# A fitted model's guesses (not simulated directly)

We ran ML-r2SCAN+rVV10 on bilayer SnF4 (remark: this method failed a lab check) and found that its work of adhesion (Wad) is 0.472 J/m².
We ran ML-r2SCAN+rVV10 on bilayer HfTeS (remark: this method failed a lab check) and found that its work of adhesion (Wad) is 0.278 J/m².